Estimates, from a fitted model

For each compound: ML-estimated work function φ [eV]; ML-estimated heat conductivity [W/(m K)]; ML-estimated melting point [kelvin]; ML-estimated Young's modulus [gigapascals]
SH5N2SnBr3 | 5.03, 1.03, 498, 17.7
Pt3Fe2Cr3S14 | 5.42, 4.96, 1229, 90
Zr3Ag14P2Se18 | 5.24, 0.306, 1070, 35.8
AuCr3 | 4.39, 6.7, 1643, 188
Te0.88Se0.12 | 5.00, 1.35, 675, 41.4
Tl2Si2Se5 | 4.90, 0.64, 821, 23.9
Cu3MgO | 4.60, 29.6, 1245, 127
Ta2Ge | 4.31, 13.6, 2531, 274